Surrogate-model predictions

ML-predicted HSE06 gives the Be_Al-Cu_i pair in sapphire (Al2O3) (remark: shallow levels aren't counted) a ε(+1/0) referenced to the valence band edge of 3.41 eV.

estimated HSE06 predicts that the Ca_Al-V_Al pair in zinc-blende AlAs has a binding energy, neutral complex from neutral partners of 1.03 eV.

surrogate HSE06 gives the Y_Hf-N_i complex in monoclinic HfO2 (space group P21/c) a binding energy of the pair in charge state -4 of -0.35 eV.

ML-estimated r2SCAN gives Ni_i with charge +1 in garnet Y3Al5O12 a diffusion barrier of 0.5 eV.